compound & symmetry & theory & result \\
\hline
Y$_{2}$BeTe$_{2}$SeS & #1 & ML-r2SCAN+rVV10 shifted to the HSE06 gap & threshold energy for direct absorption of 10 per micrometer 2.8 eV \\
Sr6SeS5 & C2/m & ML-r2SCAN+rVV10 shifted to the HSE06 gap & threshold energy for direct absorption of 1 per micrometer 3.9 eV \\
MgGa$_{2}$Te$_{4}$ & #7 & ML-r²SCAN & ZPE 25 meV/atom \\
Co$_{2}$Sn$_{2}$Ru$_{5}$Pt$_{4}$ & #173 & ML-r²SCAN & T$_{Debye}$ 340 K \\